Machine-learning estimates for real and hypothetical materials

crystal & space group & system & theory & result \\
\hline
CaIn(AsO$_4$)$_2$ & C2/m & - & ML-r²SCAN & E$_{coh}$ per atom 4.50 eV/atom \\
Pd$_2$Ir$_3$Zn$_5$ & I-4m2 & - & ML-r²SCAN & Fermi velocity v$_F$ (rms) 5.19 ×10⁵ m/s \\
LiV$_4$O$_{10}$ & P-1 & - & ML-r²SCAN+U & ferromagnetic stabilization energy relative to the lowest competing magnetic order -1 meV per magnetic atom \\
PrB$_2$O$_4$Br & P-1 & - & ML-r²SCAN shifted to the HSE06 gap & direct absorption edge (α = 1 μm⁻¹) 5.94 eV \\
CeMn3O8 & P-1 & (102) surface & ML-r²SCAN & energy of occupied surface states above the valence band maximum 0.285 eV \\
CuMo$_2$TaS$_8$ & C2/c & - & ML-r²SCAN & r2SCAN gap without SOC 0.39 eV \\
Cu2ScTaTe4 & P-3m1 & - & ML-r²SCAN+rVV10 & magnetization M 0.000 Bohr magnetons per atom \\
AsSF & P2$_1$/m & - & ML-r²SCAN and r²SCAN+rVV10 & refractive index n 2.09 \\